Estimates, from a fitted model

Columns: ML-estimated direct band gap [eV]; ML-estimated volume per atom [Å³]; ML-estimated thermal conductivity [W/(m K)]; ML-estimated shear modulus μ [GPa]; ML-estimated indentation hardness [HV]
Ag2BS3 2.70 18.88 0.443 13.3 160
KPSn 1.28 29.4 2.49 18.5 260
Ni0.69Cr0.31WO4 2.73 10.78 3.41 76 900
IrGa3P3 1.66 17.63 6.1 60 1000
MgAl12Te4 1.64 23.0 11.6 25.1 260
Be0.9Mg0.1S 4.88 15.20 21.9 55 542
MgBrCl 6.79 24.6 2.51 12.3 80
In6GaAs6Rh2 0.85 22.4 3.02 34.2 440
Sn0.98In0.02S 1.28 24.6 1.31 20.7 68
rhombohedral Tm3InO6 (R-3, No. 148) 5.31 13.93 7.1 68 900
orthorhombic GeO0.09Se0.91 (Pnma, No. 62) 1.24 22.9 1.28 19.2 160
trigonal ScCuSe2 (P3m1, No. 156) 1.69 20.9 2.24 30.7 290
Cu3AuS2 1.37 16.72 0.83 19.7 110
Ca4Ir3O10 (P21/c) 0.53 11.85 4.22 59 900
Sr2CeRuO6 1.69 13.96 2.47 53 800
Tb2MnPdO5 1.92 12.48 2.19 65 900
Ni0.92Cr0.08WO4 2.83 10.71 4.05 72 793
Ba0.38Sr0.62TiO3 3.74 12.27 4.33 93 773
Sn0.94In0.06S 1.28 24.8 1.02 19.2 76
CsO3Tl4 1.52 24.0 1.03 9.9 120
monoclinic Ca2NbN3 (C2/c, No. 15) 2.90 15.17 4.89 53 774
Sn0.9In0.1S 1.29 24.7 0.74 18.7 90
Ca6Ag3PSeS9 2.91 21.9 0.75 25.7 250
orthorhombic SrScSe3Ag (Cmcm, No. 63) 2.10 23.7 1.06 27.8 190